Output of a DFT surrogate for real and hypothetical materials

When Te3SnO7 (P21/m) is calculated with ML-DD-r2SCANH with spin-orbit coupling, the estimated E_gap is 3.94 eV.

We ran ML-DD-r2SCANH with spin-orbit coupling on orthorhombic sodium thallium sulfide Na₅TlS₄ (Pbca) and found that its estimated E_gap is 3.44 eV.

When orthorhombic Y₂TiCr₂SiO₁₀ (Pnna) is calculated with ML-HSE06, the estimated E_gap is 3.88 eV.

When V25C32 (I4mm) is calculated with ML-HSE06, the estimated E_gap is 0.00 eV.

When NaLiSi2O5 (Pbcm) is calculated with ML-HSE06, the estimated E_gap is 6.66 eV.

When orthorhombic cobalt niobium arsenide CoNbAs₆ (Aem2) is calculated with ML-HSE06, the estimated E_gap is 0.00 eV.

When MnSn4Se5 (I213) is calculated with ML-HSE06, the estimated E_gap is 0.89 eV.

When orthorhombic lithium magnesium aluminum telluride LiMgAlTe₃ (C222₁) is calculated with ML-HSE06, the estimated E_gap is 3.09 eV.

We ran ML-HSE06 on orthorhombic K₄OF₂ (Pbam) and found that its estimated E_gap is 3.02 eV.

When triclinic Bi₈In₃BaTa₃WO₂₈ (P1) is calculated with ML-HSE06, the estimated E_gap is 3.50 eV.

When K3PO3Se (P21/m) is calculated with ML-HSE06, the estimated E_gap is 4.68 eV.

We ran ML-HSE06 on triclinic GeMoSe₅ (P1̄) and found that its estimated E_gap is 1.37 eV.